Rough figures, taken from calculations and perturbed at random.

With approximate r2SCAN, the (0/1−) charge transition level above the VBM for a v_Mg-H_i pair in magnesium oxide is 0.44 eV.
The approximate HSE06 data give the (1+/0) charge transition level above the VBM for a Ge_Si-v_Si pair in 4H-silicon carbide (remark: Ge_Si–v_Si(+1) can rearrange into a lower defect; Ge_Si–v_Si(0) can rearrange into a lower defect; Ge_Si–v_Si can rearrange into a lower defect; at or just beyond a band edge in HSE06) as about 0.2 eV.
With approximate PBE0, the (4+/3+) charge transition level above the VBM for a N_O-N_O pair in argutite (germania) (remark: the host may rearrange around N_O–N_O(+4)) is 1.5 eV.
For a v_Si-Li_i pair in α-quartz silica (P3_221) (remark: the host may rearrange around v_Si–Li_i(-1)), the (1−/2−) charge transition level above the VBM at the approximate HSE06 level of theory is about 4.05 eV.
The approximate HSE06 number for the (2+/0) charge transition level above the VBM of S on O's site next to S on O's site in beta-Ga2O3 (C2/m) is about 2.45 eV.
Result for a F_O-v_O pair in alpha-quartz germania (remark: F_O–v_O(+3) may not be converged), approximate HSE06 level, (3+/1+) charge transition level above the VBM: 1.88 eV.
Evaluating the (0/1−) charge transition level above the VBM for a W_Hf-Y_Hf pair in monoclinic HZO (Pc, an ordered alloy) with approximate HSE06 gives about 3.75 eV.
With approximate PBE0, the (1+/0) charge transition level above the VBM for Li on Al's site next to interstitial H in wurtzite AlN (P63mc) is 0.36 eV.
Density functional theory with approximate r2SCAN puts the (1+/0) charge transition level above the VBM for Mg on Si's site next to S on C's site in 4H-SiC (P63mc) at -0.1 eV.
With approximate HSE06, the (2+/1+) charge transition level above the VBM for N on O's site next to S on O's site in α-quartz SiO2 (P3221) (remark: the host may rearrange around N_O–S_O(+2)) is 1.13 eV.
Evaluating the (1+/0) charge transition level above the VBM for an Al_Zr-F_O pair in monoclinic HZO (Pc, an ordered alloy) with approximate HSE06 gives -0.01 eV.
Approximate HSE06 (0/1−) charge transition level above the VBM for v_Si in zinc-blende SiGe (F-43m, an ordered alloy): about 0.60 eV.
Q: What is the approximate HSE06 (2+/1+) charge transition level above the VBM for a Fe_Ga-v_N pair in gallium nitride? A: about 0.28 eV.
